Q: What does ML-HSE06 + SOC give for In0.625Ga0.375As/Al0.875Ga0.125As0.625Sb0.375 on In0.8125Ga0.1875As(001) (remark: this method failed a lab check)?
A: The band offset VBM(first layer) − VBM(second layer) is 0.03 eV.

Task: estimate the ML-HSE06 + SOC result for the GaAsSb (Sb content 6.25%)/indium phosphide heterojunction on a (001) GaAs substrate (remark: this method failed a lab check).
Answer: band offset VBM(first layer) − VBM(second layer) 0.39 eV

Task: estimate the ML-HSE06 + SOC result for GaSb/InAs0.625P0.375 on InP(110) (remark: this method failed a lab check).
Answer: band offset VBM(first layer) − VBM(second layer) 0.89 eV

Task: estimate the ML-HSE06 + SOC result for the Al0.875Ga0.125As0.875Sb0.125/In0.125Ga0.875As0.125Sb0.875 heterojunction on a (001) In0.0625Ga0.9375Sb substrate (remark: this method failed a lab check).
Answer: band offset VBM(first layer) − VBM(second layer) -0.57 eV

Q: What does ML-HSE06 + SOC give for the GaAsSb (Sb content 93.75%)/In0.6875Al0.0625Ga0.25As0.6875Sb0.3125 heterojunction on a (001) InAs substrate (remark: this method failed a lab check)?
A: The band offset VBM(first layer) − VBM(second layer) is 0.31 eV.

Q: What does ML-HSE06 + SOC give for Ge0.96875Co0.03125/GaAs0.3125P0.6875 on GaAs(001) (remark: this method failed a lab check)?
A: The band offset VBM(first layer) − VBM(second layer) is 0.74 eV.

Task: estimate the ML-HSE06 + SOC result for GaP0.75Sb0.25/Al0.1875Ga0.8125As0.625Sb0.375 on AlP0.4375Sb0.5625(001) (remark: this method failed a lab check).
Answer: band offset VBM(first layer) − VBM(second layer) -0.04 eV

Q: What does ML-HSE06 + SOC give for the ZnMgS (Zn content 50%)/AlGaP (Al content 62.5%) heterojunction on a (110) Zn0.8125Cd0.1875S substrate (remark: this method failed a lab check)?
A: The band offset VBM(first layer) − VBM(second layer) is -1.40 eV.

Task: estimate the ML-HSE06 + SOC result for the InAlP (In content 25%)/SiGe (Ge content 3.125%) heterojunction on a (110) Ge substrate (remark: this method failed a lab check).
Answer: band offset VBM(first layer) − VBM(second layer) -0.74 eV

Task: estimate the ML-HSE06 + SOC result for GaAs/In0.5Al0.3125Ga0.1875P on Ge(110) (remark: this method failed a lab check).
Answer: band offset VBM(first layer) − VBM(second layer) 0.65 eV

Task: estimate the ML-HSE06 + SOC result for In0.25Ga0.75As0.75Sb0.25/In0.5625Al0.4375As on InSb(001) (remark: this method failed a lab check).
Answer: band offset VBM(first layer) − VBM(second layer) 0.41 eV

Q: What does ML-HSE06 + SOC give for InAs/In0.5Ga0.5As on InP(001) (remark: this method failed a lab check)?
A: The band offset VBM(first layer) − VBM(second layer) is 0.14 eV.